A fitted model's guesses (not calculations):

Calculations on Pnma PtSi(101) grown on I4/mmm MoSi$_{2}$(001) with ML-r2SCAN+rVV10 (remark: this method failed a lab check) yield a work of separation per unit area of 2.89 J/m2. Calculations on Bi2 H5 S10 Y3 (P2$_{1}$) with ML-r2SCAN meta-GGA yield a B$_{0}$ of 27.4 GPa. With ML-r2SCAN+rVV10, we obtain for P4/nmm AgLaOS(001) grown on F$\bar{4}$3m GaN(110) (remark: this method failed a lab check) a work of separation per unit area of 1.33 J/m2. With ML-r2SCAN+rVV10, we obtain for C12H10ClTaO2Ca (P-1) an electron effective mass of 9.4 mₑ. With ML-r2SCAN on a learned potential's paths, we obtain for dysprosium vacancy diffusion in dysprosium digermanate (C2/m) (ion charge: 3, path: the easiest) an activation energy for migration of 1.65 eV. With ML-r2SCAN with HSE06 band edges, we obtain for a MoNi$_{3}$ contact on Si(111), with segregated Ge (remark: this method failed a lab check) a φ$_{Bn}$ of 0.56 eV. With ML-r2SCAN meta-GGA, we obtain for Li2 O6 Sn1 Te1 (R3) an effective mass of holes of 5.2 mₑ. With ML-r2SCAN+rVV10, we obtain for the (31$\bar{1}$) surface plane of Bi2 In2 Si1 (C2/m) a work function Φ of 4.08 eV. With ML-r2SCAN+U, we obtain for B9 Ba3 Ir2 Sr1 (P6$_{3}$/mmc) a B$_{0}$ of 102 GPa. Calculations on strontium dibromide (Fm$\bar{3}$m) with ML-HSE06 hybrid DFT yield a high-frequency dielectric constant ε$_{∞}$ of 3.16. With ML-vdW-DF-cx, we obtain for Bi4 Cl6 I9 P5 Sc6 (P$\bar{1}$) an estimated E$_{g}$ of 0.90 eV. With ML-HSE06 + spin-orbit coupling, we obtain for a Mg$_{x}$Zn$_{1-x}$O (x = 0.3125)/AlP heterostructure, pseudomorphic on AlN(0001) (remark: this method failed a lab check) a CBM of AlP relative to Mg$_{0.3125}$Zn$_{0.6875}$O of 0.00 eV.